A fitted model's guesses for materials that may not exist (not calculations):

With ML-r2SCAN, we obtain for BiLaO3 [Pmc21] a hole mass of 2.27 m_e.
With ML-r2SCAN+rVV10, we obtain for monoclinic ZrSe3(001) grown on PbFCl-type LaSF(001) (remark: this method failed a lab check) a work of separation of 0.34 J/m².
With ML-r2SCAN+U on a learned potential's paths, we obtain for migration of the Ti interstitial in Ca3Ti2O6 [C2/m] (ion charge: 3, path: the easiest) a migration barrier of 1.50 eV.
Calculations on MgIn14Bi [Amm2] with ML-r2SCAN yield a formation energy of 0.01 eV per atom.
With ML-r2SCAN+rVV10, we obtain for orthorhombic SrSi6N8(110) grown on cubic YPt3(100) (remark: this method failed a lab check) a work of separation of 2.90 J/m².
Calculations on SrLaFe12P7 [Cm] with ML-r2SCAN yield a plasma frequency of 1.33 eV.
With ML-r2SCAN, we obtain for a-SiBON (35 at.% Si, 1.1 at.% B, 48.6 at.% O and 15.3 at.% N) (remark: a learned potential made the glass) a static dielectric constant of 4.73.
Calculations on the O_S defect in GaAlS3 [P31c] (growth conditions most conducive to defect formation) with ML-r2SCAN+rVV10 with HSE06 band edges (remark: further charges may be stable) yield a formation energy with Fermi level in mid gap of 0.97 eV.
Calculations on a TlAcSe2(0001) slab [R-3m] with ML-r2SCAN+rVV10 yield an ionization potential of 4.66 eV.
Calculations on a KCu5Si3(001) slab [Cmcm] with ML-r2SCAN yield a work function of 2.56 eV.
Calculations on a Li2PAsS4(213) slab [I-4] with ML-r2SCAN+rVV10 yield a surface energy of 0.40 J/m².
With ML-r2SCAN, we obtain for La4Mg3Al [R-3m] a plasma frequency of 2.52 eV.
With ML-r2SCAN, we obtain for Cs3NaCa2F9 [P-3m1] a bulk modulus of 46.5 GPa.
Calculations on the Sr_Cs defect in Cs3In(O2)3 [R32] with ML-HSE06 (remark: further charges may be stable) yield a transition level above valence band (0/-1) of 3.34 eV.
With ML-r2SCAN, quasi-harmonic to first order, we obtain for Sr2GeO4 [P21/c] a mean linear thermal expansion at 300 K by r2SCAN of 11.4 10⁻⁶/K.
With ML-r2SCAN, we obtain for Sr4Cu2Ni2Bi2O11 [P1] a mean linear thermal expansion at 300 K of 11.7 ppm/K.
Calculations on the O_i defect in Zn2B2O5 [P-1] with ML-HSE06 (remark: further charges may be stable) yield a transition level above valence band (+1/0) of 0.55 eV.
Calculations on the monoclinic ZrS3(001)/rhombohedral KDyS2(10-14) heterointerface, lattice match 2 with ML-r2SCAN+rVV10 with HSE06 band edges (remark: 4f levels left out) yield a valence offset (film less substrate) of -1.21 eV.
With ML-r2SCAN+rVV10, we obtain for TlNdSe2 [R-3m] (remark: without LO-TO splitting) a highest zone-center phonon frequency of 163 cm⁻¹.
With ML-HSE06, we obtain for MnP2S6 [C2] an electronic permittivity of 8.5.
Calculations on Sr3LaP3 [P3m1] (at T = 300 K) with ML-r2SCAN+rVV10 yield an isotopically pure lattice thermal conductivity of 1.88 W/(m K).
With ML-r2SCAN, we obtain for Pd6GaGe [Fmmm] a shear modulus of 44.0 GPa.
Calculations on C10H22Cl6Ga2Se2 [P-1] with ML-r2SCAN+rVV10 yield a mean electron effective mass of 1.69 electron masses.
With ML-r2SCAN, we obtain for the (10-11) surface of YNb2AlB4 [P63/mmc] a work function of 3.65 eV.
With ML-r2SCAN, we obtain for Hf2ZrC3 [P-3m1] a resistivity at 300 K of 14.0 μΩ cm.
With ML-HSE06, we obtain for the V_S defect in Cs5Ta2S4Cl9 [Immm] (remark: further charges may be stable) a transition level above valence band (0/-1) of 2.48 eV.
With ML-r2SCAN with HSE06's shift, we obtain for amorphous Hf57Cu31Al12 oxide (remark: a learned potential made the glass; this method failed a lab check) an estimated Tauc gap of 4.26 eV.
With ML-r2SCAN+rVV10, we obtain for a TlSiTe2(100) slab [P21/c] an ionization potential of 4.62 eV.
Calculations on the orthorhombic Sb2Se3(100)/monoclinic Lu2WO6(001) heterointerface with ML-r2SCAN+rVV10 with HSE06 band edges yield a valence offset (film less substrate) of 2.71 eV.
Calculations on LaMg10Pd2 [Fmmm] with ML-r2SCAN yield a plasma frequency of 3.96 eV.
With ML-HSE06, we obtain for Na3CaSmMgF10 [P-1] (remark: 4f levels left out) an estimated band gap of 9.05 eV.
With ML-HSE06, we obtain for Rb2CsAgBr4 [Imma] an estimated band gap of 4.21 eV.